Surrogate-model predictions

{"formula": "orthorhombic TiGe2(111) grown on cubic YMg(100)", "xc": "ML-predicted r²SCAN+rVV10", "work of separation W_sep [J m⁻²]": 3.1}